Neural-network predictions for possibly hypothetical materials (not first-principles results)

compound, symmetry, method, remark, result
tetragonal ZrAl2VFe4Pt3, "I-4, tetragonal", ML-DFT (r2SCAN), -, bulk modulus K 166 GPa
melt-quenched amorphous Hf0.51Al0.49O0.753N0.668, -, ML-r2SCAN+rVV10, a learned potential made the glass, gravimetric density 7.18 g/cm³